Surrogate-model predictions

fcc Co(110) on trigonal HfTe2(0001) | ML-predicted r2SCAN+rVV10 | work of interfacial separation: 1.3 J/m²
hexagonal Mo2GaC(10-10) on rock-salt GdSb(100) | ML-predicted r2SCAN+rVV10 | work of interfacial separation: 1.8 J/m²
scheelite CaWO4(001) on tetragonal Ca4As2O(001) | ML-predicted r2SCAN+rVV10 | work of interfacial separation: 0.7 J/m²
Cmcm VB(001) on Fd-3m NdMg2(111) | ML-predicted r2SCAN+rVV10 | work of interfacial separation: 3.1 J/m²
Pm-3m TlCl(110) on Pm-3m KMgH3(110) | ML-predicted r2SCAN+rVV10 | work of interfacial separation: 0.7 J/m²
tetragonal SrMoO4(001) on rhombohedral SrCeN2(10-14) | ML-predicted r2SCAN+rVV10 | work of interfacial separation: 1 J/m²
cubic BaNbO3(110) on orthorhombic VB(111) | ML-predicted r2SCAN+rVV10 | work of interfacial separation: 1.9 J/m²
MAX-phase Ti2GaN(10-10) on cubic BaF2(110) | ML-predicted r2SCAN+rVV10 (remark: this method failed a lab check: work of separation) | work of interfacial separation: 0.8 J/m²
Fdd2 Ag2O3(010) on P63/mmc InSe(0001) | ML-predicted r2SCAN+rVV10 | work of interfacial separation: 0.6 J/m²
trigonal HfTe2(0001) on tetragonal TiAl(110) | ML-predicted r2SCAN+rVV10 | work of interfacial separation: 0.9 J/m²
PbFCl-type CaHBr(001) on antifluorite Li2O(111) | ML-predicted r2SCAN+rVV10 | work of interfacial separation: 0.2 J/m²
hexagonal Pt2Ge(10-10) on trigonal TiSe2(0001) | ML-predicted r2SCAN+rVV10 | work of interfacial separation: 0.9 J/m²